Estimates, from a fitted model

For each compound: ML-estimated band gap [electron-volts]; ML-estimated highest optical phonon frequency [cm⁻¹]; ML-estimated bulk modulus [GPa]
Cs2Pr2Ti3O10 | 3.39 836 96
Ag3SbSe4 | 0.71 231 38.7
Cd0.98Ag0.02S | 2.44 291 60
K2.85Li0.15TeH | 3.33 755 16.8
K2TaCuS4 | 2.93 447 20.0
Sr2ZnI2O2 | 4.12 528 34.1
Pnma Sn0.91Ge0.09Se | 0.87 195 33.6
Mg2TeO | 2.94 508 64